ordered Na0.5Li0.5RhPbBr6 (space group P-31c); ML-r²SCAN shifted to the HSE06 gap; ordinary index no at 589 nm (E ⊥ c) 2.42
Ir2Rh4W (space group C2/m); ML-r²SCAN; total DOS at the Fermi energy 0.85 per eV per atom
Ba3Ni4In4 (space group I-43m); ML-r²SCAN; bulk modulus of elasticity 58 GPa
Ni2RhGa (space group Fmmm); ML-r²SCAN; magnetic moment 0.329 μB per atom